A fitted model's guesses for known or invented materials (not simulated directly):

ML-DFT-r2SCAN predicts that CuY2O4 in No. 74 (at 300 kelvin) has a volumetric heat capacity at constant volume of 2.53 MJ/(m³ K).
ML-DFT-r2SCAN predicts that RaMnH9 in No. 194 (at 300 kelvin) has a volumetric heat capacity at constant volume of 1.69 MJ/(m³ K).
ML-DFT-r2SCAN predicts that YTeF in No. 194 (at 300 kelvin) has a volumetric heat capacity at constant volume of 1.69 MJ/(m³ K).
ML-r2SCAN+rVV10 gives SrMg2As2 in No. 164 (at 300 kelvin) a volumetric heat capacity at constant volume of 1.56 MJ/(m³ K).
ML-r2SCAN+rVV10 predicts that YSbO3 in No. 148 (at 300 kelvin) has a volumetric heat capacity at constant volume of 1.92 MJ/(m³ K).
ML-DFT-r2SCAN predicts that BaTaF7 in P21/m (at 300 K) has a volumetric heat capacity at constant volume of 2.41 MJ/(m³ K).
ML-r2SCAN+U gives SnMnO3 in No. 148 (at 300 kelvin) a volumetric heat capacity at constant volume of 2.71 MJ/(m³ K).
ML-r2SCAN+rVV10 predicts that CdInGaSe3S in No. 1 (at 300 kelvin) has a volumetric heat capacity at constant volume of 1.47 MJ/(m³ K).
ML-DFT-r2SCAN gives CaCdO2 in No. 62 (at 300 kelvin) a volumetric heat capacity at constant volume of 2.68 MJ/(m³ K).
ML-DFT-r2SCAN gives GeP (germanium phosphide) in No. 187 (at 300 kelvin) a volumetric heat capacity at constant volume of 1.64 MJ/(m³ K).
ML-DFT-r2SCAN predicts that LiWSbO6 in No. 33 (at 300 kelvin) has a volumetric heat capacity at constant volume of 2.70 MJ/(m³ K).
ML-DFT-r2SCAN predicts that SrYHoGeO6 in No. 14 (at 300 kelvin) has a volumetric heat capacity at constant volume of 2.57 MJ/(m³ K).
ML-DFT-r2SCAN gives alpha-copper pyroarsenate (at 300 kelvin) a volumetric heat capacity at constant volume of 2.44 MJ/(m³ K).
ML-r2SCAN+U+rVV10 gives CrBr2Cl in No. 12 (at 300 kelvin) a volumetric heat capacity at constant volume of 1.52 MJ/(m³ K).
ML-DFT-r2SCAN predicts that BaLu2O4 in Fd-3m (at 300 K) has a volumetric heat capacity at constant volume of 2.10 MJ/(m³ K).
ML-DFT-r2SCAN predicts that Ba2ErRuO6 in No. 225 (at 300 kelvin) has a volumetric heat capacity at constant volume of 2.38 MJ/(m³ K).
ML-DFT-r2SCAN gives Sr3Zr2B6O16 in No. 2 (at 300 kelvin) a volumetric heat capacity at constant volume of 2.17 MJ/(m³ K).
ML-r2SCAN+U predicts that CaMg14NiO16 in No. 123 (at 300 kelvin) has a volumetric heat capacity at constant volume of 3.24 MJ/(m³ K).
ML-r2SCAN+rVV10 predicts that BaCaO2 in No. 129 (at 300 kelvin) has a volumetric heat capacity at constant volume of 2.06 MJ/(m³ K).
ML-r2SCAN+U gives FeGaIn2O6 in No. 146 (at 300 kelvin) a volumetric heat capacity at constant volume of 2.90 MJ/(m³ K).
ML-DFT-r2SCAN gives Ti3WN6 in No. 36 (at 300 kelvin) a volumetric heat capacity at constant volume of 2.63 MJ/(m³ K).
ML-DFT-r2SCAN gives AcOI (actinium oxyiodide) in No. 129 (at 300 kelvin) a volumetric heat capacity at constant volume of 1.37 MJ/(m³ K).
ML-DFT-r2SCAN predicts that NaLiSi10O21 in No. 2 (at 300 kelvin) has a volumetric heat capacity at constant volume of 1.93 MJ/(m³ K).
ML-DFT-r2SCAN gives LiBiIn4S8 in R3m (at 300 K) a volumetric heat capacity at constant volume of 1.63 MJ/(m³ K).
ML-DFT-r2SCAN predicts that Ca9Sn3P2 in No. 166 (at 300 kelvin) has a volumetric heat capacity at constant volume of 1.24 MJ/(m³ K).
ML-DFT-r2SCAN predicts that Cu3(BO3)2 (copper orthoborate) in No. 58 (at 300 kelvin) has a volumetric heat capacity at constant volume of 2.66 MJ/(m³ K).
ML-r2SCAN+U predicts that BaMn2(NO4)2 in R-3 (at 300 K) has a volumetric heat capacity at constant volume of 2.36 MJ/(m³ K).
ML-r2SCAN+rVV10 gives Y6Nb3Al2GaSe12 in No. 119 (at 300 kelvin) a volumetric heat capacity at constant volume of 1.69 MJ/(m³ K).
ML-DFT-r2SCAN predicts that Nd3Lu2Ta5O15 in P21 (at 300 K) has a volumetric heat capacity at constant volume of 2.47 MJ/(m³ K).
ML-r2SCAN+rVV10 predicts that Cs2S2 in P-62m (at 300 K) has a volumetric heat capacity at constant volume of 1.01 MJ/(m³ K).
ML-DFT-r2SCAN gives K2PtF4 in No. 12 (at 300 kelvin) a volumetric heat capacity at constant volume of 2.09 MJ/(m³ K).
ML-r2SCAN+rVV10 gives Ga4SbAsP2 in No. 82 (at 300 kelvin) a volumetric heat capacity at constant volume of 1.66 MJ/(m³ K).